Mg2CuBi in Pmm2
functional: ML-r2SCAN
cohesive energy: 2.47 eV/atom

Sr5Ga5Cu4Ag6 in Pna21
functional: ML-r2SCAN
cohesive energy: 3.08 eV/atom

Na2YInI6 in R3
functional: ML-r2SCAN+rVV10
cohesive energy: 3.08 eV/atom

Co2MnAl in P4/mmm
functional: ML-r2SCAN
cohesive energy: 4.42 eV/atom